GaH2Br5 in P1 was studied in ML-r2SCAN+rVV10, where its hole mass equals 3.9 m_e. NaZnBe3F9 in P-6c2 was studied in ML-r2SCAN meta-GGA, where its hole mass equals 14.0 m_e. CsPrHgSe3 in Cmcm was studied in ML-r2SCAN+rVV10, where its hole mass equals 0.84 m_e. Ag3BaF9 in Cc was studied in ML-r2SCAN meta-GGA, where its hole mass equals 11.3 m_e. NaMgAs in F-43m was studied in ML-r2SCAN meta-GGA, where its hole mass equals 0.91 m_e. Within ML-r2SCAN+rVV10, PbGeS2 in R-3m is found to have a hole mass of 0.169 m_e. Within ML-r2SCAN meta-GGA, ZnTcF6 in C2/m is found to have a hole mass of 11.2 m_e. Within ML-r2SCAN meta-GGA, Pr7InNb8O32 in C2 is found to have a hole mass of 4.8 m_e. magnesium molybdate (MgMoO4) in P2/c was studied in ML-r2SCAN meta-GGA, where its hole mass equals 3.12 m_e. Within ML-r2SCAN+rVV10, Cs3Pb2TaS6 in P4/nnc is found to have a hole mass of 0.73 m_e. FeInReO6 in P-42_1m was studied in ML-r2SCAN+U, where its hole mass equals 10.3 m_e. Within ML-r2SCAN meta-GGA, Rb2HfO2F2 in I4/mmm is found to have a hole mass of 1.56 m_e. Within ML-r2SCAN+rVV10, LiRaVF6 in C2 is found to have a hole mass of 38 m_e. CsBaUO4 in I4mm was studied in ML-r2SCAN+U, where its hole mass equals 21.8 m_e. Within ML-r2SCAN meta-GGA, Dy2ZnB8O16 in P6_3mc is found to have a hole mass of 5.4 m_e. Within ML-r2SCAN meta-GGA, Pb6UO12 in R3 is found to have a hole mass of 3.9 m_e. FrLuSe2 in R-3m was studied in ML-r2SCAN+rVV10, where its hole mass equals 0.70 m_e. Within ML-r2SCAN+rVV10, ordered Cs0.5K0.5AgI2 in P2/m is found to have a hole mass of 1.33 m_e. Within ML-r2SCAN+rVV10, ordered Cd0.2Zn0.8S in Cccm is found to have a hole mass of 0.94 m_e. Na10MnAs4 in Cm was studied in ML-HSE06 with spin-orbit coupling where it matters, averaged at 300 K, over all directions, where its mean hole mass in HSE06 equals 1.72 mₑ. Within ML-r2SCAN meta-GGA, Ag6BrH5 in C2/m is found to have a hole mass of 0.63 m_e. Within ML-r2SCAN+rVV10, Rb2CdSiTe2Se2 in Pna2_1 is found to have a hole mass of 1.17 m_e. Ca3Cs2F8 in P2/m was studied in ML-r2SCAN meta-GGA, where its hole mass equals 11.3 m_e. Within ML-r2SCAN meta-GGA, Y2MgTe4 in Cmc21 is found to have a hole mass of 0.57 m_e.